Wherever a method is named below, the value is a machine-learned estimate of what it would give, not a calculation or measurement. Some random noise has been added.

The ML-r2SCAN number for the segregation energy per atom (most stable interface position minus a position inside the semiconductor) of one Na atom in an interstitial position sitting between the amorphous Al2Hf2O7 film and the Si(001) surface (remark: an idealized interface; a learned potential made the glass) is about -3.35 eV.
The entry for the nearest-neighbour pair of a single P atom replacing O and one Ag atom in an interstitial position in rutile GeO2 records the ML-HSE06 neutral complex binding energy as 2.7 eV.
The ML-HSE06 neutral-pair binding energy for W at an interstitial site next to the Zn_i defect in SiGe, ordered as zinc blende (the real alloy is random) is 0.8 eV.
According to ML-HSE06, the defect binding energy (pair and separate parts all uncharged, positive means bound) for interstitial H in the first coordination shell of substitutional Ca in Si equals about 2.40 eV.
Q: What is the ML-HSE06 stepwise interstitial binding energy for an interstitial Mn atom held at the SnV complex in Ge (remark: all defects neutral)? A: 3.1 eV.
Applied to the Mg (hcp)/Si(111) heterointerface hosting O at an interstitial site (remark: an idealized interface), ML-r2SCAN gives the interface segregation energy (referenced to the dopant inside the semiconductor, negative if the best interface site attracts it) as -1.7 eV.
The ML-HSE06 result for the pairwise binding energy of Mg substituting for Si as a nearest neighbour of the Pt_i defect in SiGe (F-43m) (remark: all defects neutral) is about 1.8 eV.
For the interfacial work of separation (both surfaces relaxed, impurity retained by the one that binds it more strongly) of the K(110)/TaN-ended tungsten carbide-type TaN(10-11) junction incorporating Al at a coverage of 0.67 ML (remark: not checked against measurements), ML-r2SCAN yields 0.9 J/m2.
The ML-HSE06 result for the binding energy (separated minus paired, all defects neutral) of an interstitial Cl atom paired with substitutional Sb on the Ga site at nearest-neighbour distance in Ga2O3 (C2/m) is 2.3 eV.
We report the ML-r2SCAN interfacial segregation energy for interstitial Fe in the interfacial region of amorphous SiO2/Si(001) (remark: an idealized interface; a learned potential made the glass) as -1.0 eV.
With exchange and correlation described by ML-HSE06, the neutral-pair binding energy (positive when the pair is more stable than its separate neutral parts) for silicon with interstitial Cl sitting right next to Hf at an interstitial site is 0.9 eV.
ML-r2SCAN puts the interface segregation energy for an extra W atom between lattice sites sitting between the Hf4CuSi4 film and the SiGe(110) surface (remark: an idealized interface) at -2.18 eV.
For the nearest-neighbour configuration of the Cu_La substitutional defect and a single O vacancy in hexagonal La2O3, the ML-HSE06 pair binding energy (energy of the isolated neutral defects minus that of the neutral pair) is 5.30 eV.
The ML-r2SCAN prediction for the relaxed film-substrate work of separation of Cu(111) on Fe2P-type Pd2Si(0001) with O at 4.2 atoms per nm² between them (remark: not checked against measurements) is 1.91 J/m².
